Surrogate-model predictions

Compound; Space group; System; Functional; Remark; Result
α-Al2O3; R-3c; As on O's site next to interstitial O; ML-predicted DFT-HSE06; shallow levels aren't counted; (0/+1) CTL above the VBM 3.23 eV
hexagonal lanthanum oxide; P-3m1; La monovacancy next to a Ta-on-La substitution; ML-DFT-HSE06; shallow levels aren't counted; (-2/-1) CTL above the VBM 4.73 eV
baddeleyite (zirconia); -; Co interstitial next to a Cd-on-Zr substitution; ML-predicted DFT-HSE06; shallow levels aren't counted; acceptor ionization energy (-1/0) 3.23 eV
MgO; Fm-3m; Ga on Mg's site next to interstitial C; surrogate DFT-HSE06; shallow levels aren't counted; (0/+1) CTL above the VBM 3.96 eV
calcium fluoride (CaF2); Fm-3m; Cr interstitial next to a C-on-F substitution; surrogate DFT-HSE06; shallow levels aren't counted; acceptor ionization energy (-1/0) 6.55 eV
h-boron nitride; P63/mmc; Ti-on-B substitution next to a C-on-N substitution; surrogate DFT-HSE06; shallow levels aren't counted; acceptor ionization energy (-1/0) 4.53 eV
wurtzite ZnO; P63mc; Al on Zn's site next to interstitial N; ML-estimated DFT-HSE06; shallow levels aren't counted; (+1/+2) CTL above the VBM 0.35 eV
wurtzite aluminum nitride; -; Al monovacancy next to an Al monovacancy; ML-DFT-HSE06; shallow levels aren't counted; (-2/-1) CTL above the VBM 2.28 eV
cubic boron arsenide; -; As monovacancy next to a Ca-on-B substitution; ML-DFT-HSE06; shallow levels aren't counted; (0/+1) CTL above the VBM 0.34 eV
2H-molybdenum disulfide; P63/mmc; O interstitial next to a S monovacancy; ML-estimated DFT-HSE06; shallow levels aren't counted; acceptor ionization energy (-1/0) 0.91 eV
HZO (HfZrO4); Pc; native Zr interstitial next to a Cd-on-Hf substitution, alloy with ordered site occupancy; surrogate DFT-HSE06; shallow levels aren't counted; (-3/-2) CTL above the VBM 5.23 eV
β-gallium oxide; C2/m; Ti-on-Ga substitution next to a Se-on-O substitution; ML-DFT-HSE06; shallow levels aren't counted; (0/+1) CTL above the VBM 3.46 eV
IGZO (InGaZnO4); P2/m; Sn-on-In substitution next to a Cd-on-Ga substitution, alloy with ordered site occupancy; ML-estimated DFT-HSE06; shallow levels aren't counted; (0/+1) CTL above the VBM 0.34 eV
polar orthorhombic hafnium oxide; Pca21; native O interstitial next to a Br-on-O substitution; estimated DFT-HSE06; shallow levels aren't counted; (-3/-1) CTL above the VBM 5.39 eV
zinc-blende gallium arsenide; -; Cr interstitial next to a Sc-on-Ga substitution; estimated DFT-HSE06; shallow levels aren't counted; (+1/+2) CTL above the VBM 0.14 eV
sinoite (disilicon dinitride oxide); -; Cu interstitial next to a C-on-O substitution; ML-predicted DFT-HSE06; shallow levels aren't counted; (-3/-1) CTL above the VBM 6.27 eV